monolayer PbI2 contacted by TiTe2 / ML-r2SCAN+rVV10 / ideal work of separation (unrelaxed) 0.2 J/m2
(001) orthorhombic rubidium indium oxide RbInO2 surface (Pbca), from the bulk band edges / ML-HSE / E_vac − E_VBM 5.8 eV
PtTi gate electrode on a-HfO2 / ML-r²SCAN (remark: a learned potential made the glass) / work of separation W_sep without relaxation 3.3 J/m2
orthorhombic magnesium titanium carbide MgTi3C4 (Cmmm) / ML-r2SCAN, quasi-harmonic to first order / r2SCAN-calculated average linear thermal expansivity at T = 300 K 7 ×10⁻⁶ K⁻¹
tetragonal Rb8Hg4AlNbSi2Te16 (P-42m) / ML-r2SCAN+rVV10 / estimated E_g 0.9 eV
orthorhombic perovskite gadolinium orthogallate, vacancy-mediated O self-diffusion, ion charge: -2, path: the easiest / ML-r2SCAN on a learned potential's paths / migration barrier 0.5 eV
orthorhombic niobium nitride Nb3N5 (Cmcm), point defect As_i / an ML model of the study of a defect (r2SCAN, against HSE06's band edges) (remark: further charges may be stable) / energy of formation of the defect with the Fermi energy at the gap centre, in the growth limit that favours it 1.4 eV
(100) cubic strontium ruthenium silicide SrRuSi3 surface (Pm-3m) / ML-RPBE / DFT-RPBE adsorption energy E_ads of N -0.7 eV